Wherever a method is named below, the value is a machine-learned estimate of what it would give, not a calculation or measurement. Some random noise has been added.

Here the neutral-pair binding energy for a defect pair in diamond with a single Al interstitial next to a substitutional As atom is given by ML-predicted HSE06 as 1.1 eV.
System: ZrSiO4 in which a vacant Si site has captured an interstitial Au atom (remark: all defects neutral); functional: ML-predicted HSE06; defect-pair binding energy: 8.3 eV.
ML-predicted r2SCAN relaxed adhesion energy (work per area to split the interface, minimized over which surface keeps the impurity) for an interface holding O at a coverage of 0.20 ML between In(101) and B-type pentoxide-type Ta2O5(111) (remark: not checked against measurements): 0.8 J/m2.
The predicted interfacial segregation energy (energy at the preferred interface site, taking the semiconductor interior as zero) for an interstitial Ti atom at the interface between Sc (hcp) and Si(001) (remark: an idealized interface), using ML-predicted r2SCAN, is -1.6 eV.
The ML-predicted HSE06 prediction for the defect binding energy (pair and separate parts all uncharged, positive means bound) of the O vacancy immediately neighbouring interstitial Ta in bixbyite In2O3 is 0.3 eV.
Checked the ML-predicted HSE06 pair dissociation energy (energy needed to split the neutral pair into isolated neutral defects) for the Cr interstitial immediately neighbouring a single S atom replacing N in wurtzite GaN and got 0.6 eV.
The ML-predicted r2SCAN+rVV10 functional places the relaxed work of adhesion for the Au(001)/Nb2C(01-12) (anti-CdI2 structure) interface with 4.3 atoms/nm² of Mn (remark: this method has passed no lab check, and failed one on pairs that react) at 3.9 J/m².
